Predictions of a model fitted to DFT for materials that may not exist.

ML-r²SCAN run on CrPd9Cu2 in P4/mmm finished: ΔHf = -0.09 eV per atom
ML-r²SCAN run on (100)-oriented BaFeGaO4 surface in Cmc21 finished: E_surf = 0.93 J/m²
ML-r²SCAN run on ThYCo2 in Amm2 finished: modulus of rigidity (G) = 23.3 GPa
ML-DD-RSH-CAM run on HgInAlO4 in Imma, oxygen self-interstitial (remark: further charges may be stable) finished: (-/0) acceptor level above the valence band = 2.83 eV
ML-r²SCAN run on (130)-oriented Hf3Zn2C4 surface in P1 finished: workfunction = 3.92 eV
ML-HSE run on SrCuRhS3 in P-31m finished: predicted band-gap energy = 1.39 eV
ML-r²SCAN run on Tc6Mo9Se9S6I5 in Pmmm finished: bulk modulus K = 31.1 GPa
ML-r²SCAN+rVV10 run on P6/mmm SrPd5 (11-21)/Ibam Ba2ZnSb2 (010) (remark: this method failed a lab check) finished: work of separation (WoS) = 1.81 J/m²
ML-r²SCAN+D3 run on amorphous Ga67S33 (remark: a learned potential made the glass) finished: predicted band gap excluding tail states = 1.77 eV
ML-r²SCAN run on Y3NiBe3Ge2 in P-62m finished: ρ(300 K) = 56 μΩ cm
ML-r²SCAN run on a-ZrO2 covered by crystalline Pd3YC4 (remark: a learned potential made the glass) finished: unrelaxed Wad = 2.34 J/m²
ML-r²SCAN run on Na2HgTiS4 in I-4, (301) surface finished: E_surf = 0.36 J/m²
ML-r²SCAN run on a-Al2O3 covered by Al3Hf (remark: a learned potential made the glass; this method failed a lab check) finished: gate electrode EWF = 3.69 eV
ML-HSE run on V2O5 in Cmcm, interstitial Li (remark: further charges may be stable) finished: (0/+) donor level above the valence band = 2.97 eV
ML-HSE06, on the structure from r²SCAN+rVV10 run on HfSnSe3 in Cmc21 finished: ε∞ (HSE06) = 9.6
an ML model of a dielectric-dependent hybrid with spin–orbit coupling run on interface of β-Al1.5In0.25Ga0.25O3 with β-AlInxGa1−xO3 (x = 0.25), coherently strained to (010)-oriented β-Al0.75In0.5Ga0.75O3 (remark: this method failed a lab check) finished: valence-band edge of the first layer above that of the second layer = -0.12 eV